Learned estimates of DFT results for real and hypothetical materials (not calculations)

Calculations on NaCaAt₃ (R3c, No. 161) with ML-DFT-r2SCAN yield a hole mass of 2.17 m₀. Calculations on α-SrGe(PO₄)₂ with ML-DFT-r2SCAN yield an E_f of -2.57 eV per atom. Calculations on F replacing Te in KNaTe (Pnma, No. 62) with ML-r2SCAN+rVV10 with HSE06 band edges (remark: further charges may be stable) yield a transition level ε(+/0) measured from the VBM of 2.16 eV. Calculations on zirconium magnesium oxynitride glass (Zr₀.₆₁Mg₀.₃₉O₀.₈₉₁N₀.₄₈) with ML-r2SCAN+rVV10 (remark: a learned potential made the glass) yield a Young's modulus of elasticity of 138 GPa.